Machine-learning estimates for known or invented materials (not first-principles results):

When Sr5CdS6 (space group C2/m, monoclinic) (temperature: 300) is calculated with ML-r2SCAN meta-GGA, the isotopically pure average lattice thermal conductivity at 300 K (r2SCAN, BTE) is 2.38 W m-1 K-1.

When interstitial Cs (Cs_i) in MgMo2O7 (space group P21/c, monoclinic) is calculated with an ML model of the study of a defect (r²SCAN, against HSE06's band edges, with one trapped carrier's self-interaction removed) (remark: further charges may be stable), the ΔE_f of the defect at midgap under optimal growth conditions for its formation is 0.81 eV.

When the interface between lead(111) and germanium dioxide (110) (rutile type) is calculated with ML-r²SCAN+rVV10 with HSE06 band edges, the Φ_Bn is 0.34 eV.

When Se-site I (ISe) in AgCu2TaSe4 (space group Pma2, orthorhombic) is calculated with ML-HSE06 hybrid DFT (remark: further charges may be stable), the (0/+) level relative to the valence band maximum is 1.43 eV.